A fitted model's guesses for real and hypothetical materials (not first-principles results)

crystal; functional; remark; result
cubic ZnGa2O4(100) with a cubic PbSe(110) overlayer; ML-r2SCAN+rVV10 with HSE06 band edges; -; hole barrier from PbSe into ZnGa2O4 3.46 eV
rhombohedral RbTmS2(10-14) with a cubic In2O3(110) overlayer; ML-r2SCAN+rVV10 with HSE06 band edges; 4f levels left out; hole barrier from In2O3 into RbTmS2 -1.72 eV
Fm-3m Li2O(111) on P21/c TaON(100); ML-r2SCAN+rVV10 with HSE06 band edges; -; hole barrier from Li2O into TaON 1.08 eV
Fd-3m Mg2GeO4(110) on P-4m2 AlInAs2(112) [zincblende (110)]; ML-r2SCAN+rVV10 with HSE06 band edges; -; hole barrier from Mg2GeO4 into AlInAs2 -3.26 eV